Output of a DFT surrogate for known or invented materials (not calculations)

Q: What does ML-DFT-r2SCAN give for Co9BaSi2 (I41/amd, No. 141)?
A: The longitudinal speed of sound is 5.29 km/s.

Q: What does ML-DFT-r2SCAN give for OsCaF6 (R-3, No. 148)?
A: The longitudinal speed of sound is 2.46 km/s.

Q: What does ML-DFT-r2SCAN give for Eu3Mn6Zn12Si18Ir17 (Cmcm, No. 63)?
A: The longitudinal speed of sound is 5.09 km/s.

Task: estimate the ML-r²SCAN+rVV10 result for CaBi2Te3 (P-3m1, No. 164).
Answer: longitudinal speed of sound 3.17 km/s

Q: What does ML-DFT-r2SCAN give for ZrRh (I41/amd)?
A: The longitudinal speed of sound is 4.97 km/s.

Q: What does ML-DFT-r2SCAN give for Ni2ZnHf2 (Cmmm, No. 65)?
A: The longitudinal speed of sound is 4.35 km/s.

Task: estimate the ML-DFT-r2SCAN result for Ir4CaB4 (P42/n, No. 86).
Answer: longitudinal speed of sound 5.21 km/s

Task: estimate the ML-DFT-r2SCAN result for Ni12Co4Al5Mn3 (P-4m2, No. 115).
Answer: longitudinal speed of sound 6.27 km/s

Q: What does ML-DFT-r2SCAN give for PtYSi (Pnma, No. 62)?
A: The longitudinal speed of sound is 4.99 km/s.

Q: What does ML-DFT-r2SCAN give for ordered CaAs0.2P0.8 (I-42m, No. 121)?
A: The longitudinal speed of sound is 5.82 km/s.

Q: What does ML-DFT-r2SCAN give for Au2CaSr2 (P4/mbm, No. 127)?
A: The longitudinal speed of sound is 2.94 km/s.

Q: What does ML-r²SCAN+rVV10 give for C12H13N5O2S (P-1)?
A: The longitudinal speed of sound is 3.71 km/s.

Task: estimate the ML-DFT-r2SCAN result for La2Rh2Ir (Immm).
Answer: longitudinal speed of sound 3.68 km/s

Task: estimate the ML-DFT-r2SCAN result for CuCo2Al3 (Cmmm, No. 65).
Answer: longitudinal speed of sound 6.91 km/s

Task: estimate the ML-DFT-r2SCAN result for Ga3Mo4Ti2 (P-3m1, No. 164).
Answer: longitudinal speed of sound 5.83 km/s

Q: What does ML-r²SCAN+U give for VNpRbO6 (C2, No. 5)?
A: The longitudinal speed of sound is 3.46 km/s.

Q: What does ML-DFT-r2SCAN give for Sc7Ce21Se30I10 (I-4m2, No. 119)?
A: The longitudinal speed of sound is 3.69 km/s.

Q: What does ML-r²SCAN+U give for MoMnSr2O6 (P-1, No. 2)?
A: The longitudinal speed of sound is 6.27 km/s.

Q: What does ML-DFT-r2SCAN give for Dy2Er6CrGa4Co5 (C2/m)?
A: The longitudinal speed of sound is 3.80 km/s.

Q: What does ML-r²SCAN+rVV10 give for Ga3In6Ge2BAs10 (Imm2, No. 44)?
A: The longitudinal speed of sound is 4.46 km/s.

Task: estimate the ML-DFT-r2SCAN result for IrMg4Ge (C2/c, No. 15).
Answer: longitudinal speed of sound 4.13 km/s

Task: estimate the ML-DFT-r2SCAN result for NbCo2Pd (P4/mmm).
Answer: longitudinal speed of sound 6.06 km/s

Q: What does ML-DFT-r2SCAN give for Zn2Sr2CO8 (P-6m2, No. 187)?
A: The longitudinal speed of sound is 5.53 km/s.

Q: What does ML-r²SCAN+U give for Sr3MgCu2FeO10 (I4mm)?
A: The longitudinal speed of sound is 6.54 km/s.